Calculated results with some random noise added

approximate HSE06 run on monoclinic HfO2, nearest-neighbour configuration of the S_O substitutional defect and Nb at a site normally held by Hf (remark: a level of Nb_Hf–S_O may be missing) finished: binding energy associated with Nb_Hf(+1) + S_O(+4) → Nb_Hf–S_O(+5) = -0.44 eV
approximate HSE06 run on bulk hexagonal BN, O on N's site next to Si on B's site finished: energy of the +2/+1 transition above the valence band top = 1.92 eV
approximate HSE06 run on rutile SnO2 (P42/mnm), complex of Zn at a site normally held by Sn and substitutional Zn on the Sn site at nearest-neighbour separation (remark: Zn_Sn–Zn_Sn(-4) may not be converged) finished: thermodynamic charge transition level (-3/-4) from the valence band = 2.67 eV
approximate r2SCAN run on GaP (F-43m), Cr interstitial, q = +1, zinc-blende, unpaired electrons: 5 finished: energy barrier for diffusion (excluding formation) (in all three dimensions) = 0.75 eV
approximate HSE06 run on wurtzite AlN, C_N substitution paired with substitutional S on the N sublattice finished: charge-conserving binding energy for C_N(-1) + S_N(+1) → C_N–S_N(0) = 0.92 eV
approximate HSE06 run on zinc-blende GaSb, Te_Sb substitutional defect with a single Ga vacancy as its nearest neighbour finished: 0/-1 charge-state transition energy above the VBM = 0.31 eV
approximate HSE06 run on hexagonal La2O3 (P-3m1), nearest-neighbour pair of F at a site normally held by O and substitutional Hf on the La site (remark: a level of F_O(0) may be missing; a level of Hf_La(0) may be missing) finished: E_B (neutral) = 0.31 eV
approximate r2SCAN run on SiGe, diffusing Sb interstitials in the -1 charge state, ordered zinc-blende finished: diffusion barrier (within the (1 -1 -1) plane) = 0.91 eV
approximate HSE06 run on orthorhombic Si2N2O, O_N-V_N complex finished: transition level for 0/-1 relative to the VBM = 5.17 eV
approximate HSE06 hybrid DFT run on 4H-CSi (#186), pair made of a vanadium atom occupying a Si lattice site and a Mg atom occupying a Si lattice site finished: (-/2-) level relative to the valence band maximum = 1.87 eV
approximate HSE06 run on α-Al2O3 (R-3c), C on O's site next to Mg on Al's site (remark: C_O–Mg_Al(+5) may not be converged; C_O(+6) may not be converged) finished: energy released by the reaction C_O(+6) + Mg_Al(-1) → C_O–Mg_Al(+5) = 2.77 eV
approximate HSE06 run on bixbyite Y2O3, one O atom in an interstitial position and the Zr_Y substitutional defect side by side finished: ε(-1/-2) − E_V = 5.72 eV
approximate r2SCAN run on ZrSiO4 (I41/amd), Cr atom at an interstitial site in charge state +3, zircon-type, unpaired electrons: 3 finished: migration barrier (along [0 0 1]) = 1.57 eV
approximate r2SCAN run on Ti (P63/mmc), interstitial B, hcp finished: kinetic barrier to long-range diffusion (within the (0 0 1) plane) = 1.09 eV
approximate HSE06 run on InGaZnO4 (P2/m), nearest-neighbor pair of a W_In substitution and Li on the Zn site, an ordered alloy (remark: W_In(+3) may not be converged) finished: binding energy (positive if they attract) (Li_Zn(-1) + W_In(+3) → Li_Zn–W_In(+2)) = 1.1 eV
approximate HSE06 run on Hf0.5Zr0.5O2 in hafnia's polar orthorhombic form, with Hf and Zr in alternate (001) planes, Ga in place of one Hf atom next to an Y_Zr substitution (remark: the host may rearrange around Ga_Hf–Y_Zr(+2); the host may rearrange around Ga_Hf–Y_Zr(+1)) finished: transition level for +2/+1 relative to the VBM = 0.79 eV
approximate r2SCAN run on NiSi (Pnma), P_Si–V_Si complex, orthorhombic finished: migration barrier (at least along [0 1 0]) = 1.2 eV
approximate HSE06 run on β-Ga2O3 (C2/m), F_O-Zr_Ga pair (remark: F_O–Zr_Ga(0) has rearranged away from the named sites; at or just beyond a band edge in HSE06) finished: ε(+2/0) above the valence band maximum = 4.36 eV
approximate HSE06 run on zinc-blende GaAs, O_As-Zn_Ga pair finished: binding energy (positive if they attract) (O_As(+1) + Zn_Ga(-1) → O_As–Zn_Ga(0)) = 0.88 eV
approximate r2SCAN run on C54 TiSi2, mobile interstitial F finished: migration barrier (along [3 0 -1]) = 0.28 eV
approximate HSE06 run on bixbyite In2O3 (Ia-3), In vacancy with interstitial H as its nearest neighbour (remark: the host may rearrange around v_In–H_i(+2); v_In(+2) can rearrange into a lower defect; the host may rearrange around v_In(+2)) finished: complex binding energy with E_F at the host's own trapped hole's level = 0.7 eV
approximate HSE06 run on zinc-blende AlAs (F-43m), V_As-H_i complex finished: location of ε(+2/0) above the valence band edge = 1.01 eV
approximate HSE06 run on β-Si3N4, nearest-neighbour pair of a vacancy left by a missing Si atom and the Hf-on-Si substitution (remark: Hf_Si–v_Si(0) can rearrange into a lower defect; the host may rearrange around Hf_Si–v_Si(0); Hf_Si–v_Si can rearrange into a lower defect; v_Si can rearrange into a lower defect) finished: binding energy (positive if they attract) (Hf_Si(0) + v_Si(0) → Hf_Si–v_Si(0)) = 1.85 eV
approximate HSE06 run on diamond cubic Si (Fd-3m), complex of carbon substituting for silicon and a sodium atom at an interstitial site finished: binding energy (positive if they attract) (C_Si(0) + Na_i(+1) → C_Si–Na_i(+1)) = -0.47 eV